Approximate values: calculated results with some random noise added.

Next is the orthorhombic BaPdS2(010)/cubic Lu2O3(110) interface, where approximate r2SCAN+rVV10 with HSE06 band edges puts the valence-band offset (BaPdS2 minus Lu2O3) at about 1.56 eV.
Using approximate r2SCAN+rVV10 with HSE06 band edges, we find that the valence-band offset (BP minus IrSb3) for the cubic BP(110)/cubic IrSb3(110) interface is -0.7 eV.
Applied to the orthorhombic BaCu2S2(001)/trigonal CaMg2Sb2(0001) interface, approximate r2SCAN+rVV10 with HSE06 band edges gives the valence-band offset (BaCu2S2 minus CaMg2Sb2) as 0.29 eV.
Going by approximate r2SCAN+rVV10 with HSE06 band edges, the valence-band offset (BaTiF6 minus CdSe) for R-3m BaTiF6(10-10) on P63mc CdSe(11-20) should be -4.88 eV.
What does approximate r2SCAN+rVV10 with HSE06 band edges give for the valence-band offset (CuGaSe2 minus InGaO3) of the tetragonal CuGaSe2(101)/hexagonal InGaO3(11-20) interface? 2.4 eV.
